Estimated by a model fitted to DFT

When monoclinic Ga4GeO8(20-1) deposited on monoclinic MgGeO3(110) is calculated with surrogate r²SCAN+rVV10, the ideal work of separation is 0.74 J m-2.